Surrogate-model predictions

- beta-Ga2O3 (C2/m), Cl in an interstitial position adjacent to Al incorporated on the Ga sublattice: ML-estimated HSE06 binding energy Eb (positive if bound) for (Al_Ga–Cl_i)^- formed from Al_Ga^0 + Cl_i^- 0.24 eV
- 2H-WSe2 (P63/mmc), Ti incorporated on the W sublattice adjacent to Sr incorporated on the W sublattice: estimated HSE06 (remark: shallow levels aren't counted) trap level Et − Ev (-/2-) 0.94 eV